Sm2P3N7 (P-421m) by ML-r2SCAN meta-GGA (remark: without LO-TO splitting) -> highest Γ-point phonon frequency 1168 1/cm
KAuF6 (P42/nbc) by ML-r2SCAN meta-GGA (remark: without LO-TO splitting) -> highest Γ-point phonon frequency 654 1/cm
K3Pt3Sb2 (R-3m) by ML-r2SCAN+rVV10 (remark: without LO-TO splitting) -> highest Γ-point phonon frequency 207 1/cm
KMoO3(OH) (P43) by ML-r2SCAN meta-GGA (remark: without LO-TO splitting) -> highest Γ-point phonon frequency 3213 1/cm
Rb2Pb2Ge2O7 (P1) by ML-r2SCAN meta-GGA (remark: without LO-TO splitting) -> highest Γ-point phonon frequency 816 1/cm
AgBiO2 (Pc) by ML-r2SCANh (remark: without LO-TO splitting) -> highest Γ-point phonon frequency 580 1/cm
Ba3Mg2O2N2 (R-3m) by ML-HSE06 hybrid DFT (remark: without LO-TO splitting) -> highest Γ-point phonon frequency 570 1/cm
double perovskite Ba2CaMoO6 by ML-r2SCAN meta-GGA (remark: without LO-TO splitting) -> highest Γ-point phonon frequency 811 1/cm
BPH6 (P-421m) by ML-r2SCAN meta-GGA (remark: without LO-TO splitting) -> highest Γ-point phonon frequency 2938 1/cm
C15H11NO3 (P-1) by ML-r2SCAN meta-GGA (remark: without LO-TO splitting) -> highest Γ-point phonon frequency 3176 1/cm
Li2PbSeO6 (Pnn2) by ML-r2SCAN meta-GGA (remark: without LO-TO splitting) -> highest Γ-point phonon frequency 762 1/cm
Sr3PN (P4/mbm) by ML-r2SCAN meta-GGA (remark: without LO-TO splitting) -> highest Γ-point phonon frequency 407 1/cm